Source of all values: a machine-learned model estimating the named method's output, not calculations or measurements. Some random noise has been added.

Entry for a vacancy of Al next to Zn on Al's site in zinc-blende AlAs (F-43m): ML-estimated DFT-HSE06 complex binding energy (positive if bound) for neutral defects = about 0.4 eV.
Evaluating the binding energy (positive if they attract) (between neutral defects) for an oxygen interstitial complexed with the chromium interstitial in Cu2O (dicopper oxide) (Pn-3m, No. 224) with ML-estimated DFT-HSE06 gives 2.7 eV.
Next is Cu_{Ga}–Cl_{i} in gallium monophosphide (GaP), where ML-estimated DFT-HSE06 puts the Eb (energy cost of separating the pair) for neutral defects at 1.4 eV.
The ML-estimated DFT-HSE06 functional places the association energy (positive if bound) for neutral defects for Cu on Zn's site next to interstitial Li in zinc-blende ZnSe (F-43m) at 2.4 eV.
Turning to a Si–vacancy defect pair (Si_Ga–v_In) in InGaZnO₄ (P2/m, No. 10, ordered alloy), the ML-estimated DFT-HSE06 complex binding energy for neutral pair from neutral constituents (isolated defects minus complex) amounts to about 2.1 eV.
